| Crystal | Symmetry | Theory | Formation energy [eV/atom] |
|---|---|---|---|
| Ca4 Ge1 S2 | #141 | ML-r2SCAN meta-GGA | -1.60 |
| Bi1 S4 Zn1 | #2 | ML-r2SCAN+rVV10 | -0.37 |
| B1 Mo1 O5 | #2 | ML-r2SCAN+U | -2.01 |
| As3 Sc8 Se5 | #139 | ML-r2SCAN meta-GGA | -1.79 |
| Ba3 O4 Ta2 | #74 | ML-r2SCAN meta-GGA | -2.37 |
| Al1 Co2 Lu1 Mn1 Si4 | #99 | ML-r2SCAN meta-GGA | -0.49 |
| Cs3Y2Br9 | C2/c | ML-r2SCAN meta-GGA | -2.17 |
| Ta2ZnGe | P-3 | ML-r2SCAN meta-GGA | -0.21 |
| La4Hf2Sc3Al4Si2 | P4/mbm | ML-r2SCAN meta-GGA | -0.47 |
| Cu1 Ni2 Re9 | #162 | ML-r2SCAN meta-GGA | 0.08 |
| YZn2 | Imma | ML-r2SCAN meta-GGA | -0.45 |
| Ge3 N4 Zn3 | #3 | ML-DFT (PBEsol) | -0.14 |
| C20H19F | #2 | ML-PBE0 | -0.08 |
| Cr3 Sb2 Se3 Te9 | #94 | ML-r2SCAN+rVV10 | -0.29 |
| Cu1 Mn4 P4 Pd3 | #111 | ML-r2SCAN meta-GGA | -0.50 |
| Ga3 Nb12 O36 Y1 | #8 | ML-r2SCANh | -2.83 |